Rough figures, taken from calculations and perturbed at random

## 4H-SiC, interstitial Na diffusion, q=+1
approximate HSE results
migration barrier (within the (0 0 1) plane): 2.46 eV

## o-HfO2 (Pca21), Ta_{Hf}
approximate HSE results
remark: some electrons of Ta_Hf(-3) may be the host's own; some electrons of Ta_Hf(-4) may be the host's own
transition level above valence band (-3/-4): 5.98 eV

## alpha-quartz SiO2 (P3221), Mg on Si's site next to interstitial Na
approximate HSE results
binding energy (positive if they attract) (Mg_Si(-2) + Na_i(+1) → Mg_Si–Na_i(-1)): 2.19 eV

## rutile TiO2, vacancy-mediated In diffusion on the Ti sublattice, q=-5
approximate r²SCAN results
remark: The guest and the vacancy have formal charges of one sign, so they may repel, and be kept together only by the definition
migration barrier (in all three dimensions): 1.45 eV

## β-Si3N4, P_{Si}-P_{Si} pair
approximate HSE results
remark: some electrons of P_Si–P_Si(-4) may be the host's own; P_Si–P_Si(-4) may not be converged; P_Si–P_Si(-6) may not be converged; some electrons of P_Si–P_Si(-6) may be the host's own
transition level above valence band (-4/-6): 5.88 eV

## α-Al2O3 (R-3c), Hf on Al's site next to a vacancy of O
approximate HSE results
binding energy (positive if they attract) (Hf_Al(+1) + v_O(0) → Hf_Al–v_O(+1)): 0.57 eV

## GaN, S_{N}-H_{i} pair
approximate HSE results
binding energy (positive if they attract) (S_N(+1) + H_i(-1) → S_N–H_i(0)): 0.8 eV

## ZrSiO4 (I41/amd), N on O's site next to P on Si's site
approximate HSE results
transition level above valence band (+1/0): 1.67 eV

## monoclinic Ga2O3, Fe_{Ga}-Zn_{Ga} pair
approximate HSE results
binding energy (positive if they attract) (Fe_Ga(0) + Zn_Ga(-1) → Fe_Ga–Zn_Ga(-1)): -0.11 eV